ML-r²SCAN+rVV10 predicts that Bi3PO8 in Pc has an atomisation energy per atom of 4.37 eV per atom.
ML-r²SCAN predicts that Ti3PdIn2 in P4/mmm, no. 123 has an atomisation energy per atom of 4.20 eV per atom.
ML-r²SCAN gives TiNb16Ga8Ir7 in Imm2, no. 44 an atomisation energy per atom of 6.22 eV per atom.
ML-r²SCAN gives TaVB3MoIrRu in P1, no. 1 an atomisation energy per atom of 6.86 eV per atom.
ML-r²SCAN+rVV10 predicts that La6P2OS3 in F-43m, no. 216 has an atomisation energy per atom of 6.05 eV per atom.
ML-r²SCAN predicts that MoGaAs in Fdd2 has an atomisation energy per atom of 3.98 eV per atom.
ML-r²SCAN gives Th3OsIrGa2 in Imm2, no. 44 an atomisation energy per atom of 6.18 eV per atom.
ML-r²SCAN predicts that Mn13Si3 in Amm2, no. 38 has an atomisation energy per atom of 3.68 eV per atom.